WB2 (0001)/ZrMo2O8 (001) stack by ML-r²SCAN+rVV10 with HSE06 band edges (remark: this method failed a lab check) -> ΦBn 0.5 eV